Within ML-r2SCAN meta-GGA, Sr3CaIn12Ga4 (space group I4mm) is found to have a Debye temp. of 165 K. Within ML-r2SCAN meta-GGA, Ca3Y2Sn4 (space group C2/m) is found to have a Debye temp. of 254 K. Within ML-r2SCAN meta-GGA, Ca(BF4)F (space group C2/c) is found to have a Debye temp. of 354 K. Within ML-r2SCAN meta-GGA, Ti2AuAl3 (space group P63/mmc) is found to have a Debye temp. of 477 K. Within ML-r2SCAN meta-GGA, BaPdSi2 (space group Cmcm) is found to have a Debye temp. of 300 K. La8Fe5Ge4IrPd4 (space group P6/mmm) was studied in ML-r2SCAN meta-GGA, where its Debye temp. equals 228 K. Ta3NbB8 (space group P6/mmm) was studied in ML-r2SCAN meta-GGA, where its Debye temp. equals 683 K. PdCrGa4 (space group Cmmm) was studied in ML-r2SCAN meta-GGA, where its Debye temp. equals 357 K. Cd5GeS6 (space group C2/m) was studied in ML-r2SCAN meta-GGA, where its Debye temp. equals 300 K. Al2AsP (space group R3m) was studied in ML-r2SCAN meta-GGA, where its Debye temp. equals 475 K. SrCa2Pb (space group C2/m) was studied in ML-r2SCAN meta-GGA, where its Debye temp. equals 194 K. VCuRuPt (space group P6_3mc) was studied in ML-r2SCAN meta-GGA, where its Debye temp. equals 379 K. Hf2Sc2AlGaPt2 (space group Cmmm) was studied in ML-r2SCAN meta-GGA, where its Debye temp. equals 268 K. Sn3AlC (space group R-3m) was studied in ML-r2SCAN meta-GGA, where its Debye temp. equals 285 K. C16H26Co2O4As2 (space group P-1) was studied in ML-r2SCAN+rVV10, where its Debye temp. equals 267 K. Nb7V9Si20 (space group P-4n2) was studied in ML-r2SCAN meta-GGA, where its Debye temp. equals 687 K.